Surrogate-model predictions

ML-estimated r2SCAN+rVV10 predicts that the SrZnO2(001) (Pnma)/Ca3SiO(110) (Pnma) interface has an interface separation energy of 1.38 J/m2.

ML-estimated r2SCAN+rVV10 predicts that the KO(010) (Cmce)/CdSe(110) (F-43m) interface has an interface separation energy of 0.36 J/m2.

ML-estimated r2SCAN+rVV10 gives P63/mmc RhTe(10-10) on P4/mmm MnGa(001) an interface separation energy of 2.76 J/m2.

ML-estimated r2SCAN+rVV10 gives Pm-3m RuAl(100) on R-3m Sr2NI(10-14) (remark: this method failed a lab check: work of separation) an interface separation energy of 2.06 J/m2.

ML-estimated r2SCAN+rVV10 predicts that the CoPt(101) (P4/mmm)/Ag3AsS3(11-20) (R3c) interface (remark: this method failed a lab check: work of separation) has an interface separation energy of 1.72 J/m2.

ML-estimated r2SCAN+rVV10 gives Fm-3m PtSn2(110) on Pnma MoO3(100) (remark: this method failed a lab check: work of separation) an interface separation energy of 0.42 J/m2.

ML-estimated r2SCAN+rVV10 predicts that I41/amd Sn(101) on P6/mmm SrPd5(10-10) has an interface separation energy of 3.3 J/m2.

ML-estimated r2SCAN+rVV10 gives the PbSe(100) (Fm-3m)/InGaSb2(112) (P-4m2) [zincblende (110)] interface an interface separation energy of 0.36 J/m2.

ML-estimated r2SCAN+rVV10 gives the GaSe(0001) (P-6m2)/Bi2O2Se(112) (I4/mmm) interface an interface separation energy of 0.32 J/m2.

ML-estimated r2SCAN+rVV10 gives the SrSn(001) (Cmcm)/Al(100) (Fm-3m) interface an interface separation energy of 1.15 J/m2.

ML-estimated r2SCAN+rVV10 predicts that P-3m1 CaCd2As2(0001) on R-3m SnSb2Te4(0001) has an interface separation energy of 0.5 J/m2.

ML-estimated r2SCAN+rVV10 predicts that Fm-3m Pd(111) on Fm-3m Pb(110) has an interface separation energy of 2.63 J/m2.

ML-estimated r2SCAN+rVV10 gives Fm-3m Au(110) on I4/mmm TiGa3(101) an interface separation energy of 2.8 J/m2.

ML-estimated r2SCAN+rVV10 predicts that the TiGa3(112) (I4/mmm)/BiGaO3(001) (Pcca) interface (remark: this method failed a lab check: work of separation) has an interface separation energy of 1.45 J/m2.

ML-estimated r2SCAN+rVV10 gives the NbN(10-10) (P-6m2)/BeSe(110) (F-43m) interface (remark: this method failed a lab check: work of separation) an interface separation energy of 0.37 J/m2.

ML-estimated r2SCAN+rVV10 gives the CoAl(100) (Pm-3m)/YPt3(100) (Pm-3m) interface an interface separation energy of 5.88 J/m2.

ML-estimated r2SCAN+rVV10 gives the Zr5Te4(110) (I4/m)/Mo(111) (Im-3m) interface an interface separation energy of 2.05 J/m2.

ML-estimated r2SCAN+rVV10 gives the SnO2(100) (P4_2/mnm)/Na2S(110) (Fm-3m) interface an interface separation energy of 1.09 J/m2.

ML-estimated r2SCAN+rVV10 gives the MgV2O6(001) (C2/m)/BN(110) (F-43m) interface an interface separation energy of 1.78 J/m2.

ML-estimated r2SCAN+rVV10 gives the Ti(0001) (P6_3/mmc)/Pr2O2Te(103) (I4/mmm) interface (remark: this method failed a lab check: work of separation) an interface separation energy of 2.1 J/m2.

ML-estimated r2SCAN+rVV10 predicts that the Ti3Se4(10-10) (P6_3/m)/BaAg5(10-10) (P6/mmm) interface has an interface separation energy of 1.15 J/m2.

ML-estimated r2SCAN+rVV10 gives the Pd3Te2(110) (Cmcm)/Ca4As2O(101) (I4/mmm) interface (remark: this method failed a lab check: work of separation) an interface separation energy of 1.28 J/m2.

ML-estimated r2SCAN+rVV10 gives Pm-3m ZrRh3(111) on Pnma SrZnO2(001) (remark: this method failed a lab check: work of separation) an interface separation energy of 2.14 J/m2.

ML-estimated r2SCAN+rVV10 gives the FeAs2(010) (Pnnm)/Ag2ZnSiO4(010) (Pc) interface an interface separation energy of 1.05 J/m2.

ML-estimated r2SCAN+rVV10 predicts that the YZn(100) (Pm-3m)/MgS(100) (Fm-3m) interface (remark: this method failed a lab check: work of separation) has an interface separation energy of 1.54 J/m2.

ML-estimated r2SCAN+rVV10 gives the CuAu3(110) (Pm-3m)/Ta3Al2C(110) (P4_132) interface an interface separation energy of 4.1 J/m2.

ML-estimated r2SCAN+rVV10 gives the TaAs2(20-1) (C2/m)/ZrSi(010) (Cmcm) interface an interface separation energy of 1.94 J/m2.

ML-estimated r2SCAN+rVV10 predicts that Pm-3n Cr3Si(100) on Pnma Co2Si(100) has an interface separation energy of 5.13 J/m2.

ML-estimated r2SCAN+rVV10 gives I4/mcm Hf2Si(211) on Fm-3m Cu(110) an interface separation energy of 3.53 J/m2.

ML-estimated r2SCAN+rVV10 predicts that the LaRu2(110) (Fd-3m)/Al(111) (Fm-3m) interface has an interface separation energy of 3.37 J/m2.

ML-estimated r2SCAN+rVV10 gives the GeO2(100) (P4_2/mnm)/LiRhO2(10-14) (R-3m) interface an interface separation energy of 1.19 J/m2.

ML-estimated r2SCAN+rVV10 predicts that I4/m Ba2CaWO6(110) on Pm-3m RbGeI3(100) has an interface separation energy of 0.86 J/m2.